ML estimates for possibly hypothetical materials (not simulated directly):

With ML-DFT-r2SCAN, we obtain for 4H-SiC(0001) contacted by ScGe an interface energy of 1.74 J/m².